1. Hf2SiSn (P63/mmc), (10-10) surface: an ML model of the study of adsorption in HSE06+D4 (starting from r2SCAN's structures) ΔE_H* (HSE06+D4) -0.54 eV